Estimated by a model fitted to DFT

Within ML-r2SCAN+rVV10, a film of tetragonal Ca4Sb2O(001) on cubic CsPbF3(100) is found to have a separation work of 0.85 J/m2.
Pm-3m Ca3PN(100) on P42/mnm SnO2(100) was studied in ML-r2SCAN+rVV10, where its separation work equals 1.65 J/m2.
P63/mmc Ti2InN(0001) on F-43m CdTe(110) was studied in ML-r2SCAN+rVV10 (remark: this method failed a lab check: work of separation), where its separation work equals 2.2 J/m2.
Ca(001) on LaScO3(010) (orthorhombic perovskite structure) was studied in ML-r2SCAN+rVV10 (remark: this method failed a lab check: a work of adhesion's change between two substrates), where its ideal work of separation (W_sep) equals 1.72 J/m2.
a film of orthorhombic LaInO3(001) on orthorhombic InS(100) was studied in ML-r2SCAN+rVV10, where its separation work equals 0.73 J/m2.
a film of hexagonal Ti5Si3(10-10) on cubic PrPt2(100) was studied in ML-r2SCAN+rVV10, where its separation work equals 3.73 J/m2.
a film of cubic ZrIr3(110) on cubic Fe(110) was studied in ML-r2SCAN+rVV10, where its separation work equals 5.05 J/m2.
a film of monoclinic Sr2Ru3O10(100) on 4H SiC(11-20) was studied in ML-r2SCAN+rVV10 (remark: this method failed a lab check: work of separation), where its separation work equals 1.47 J/m2.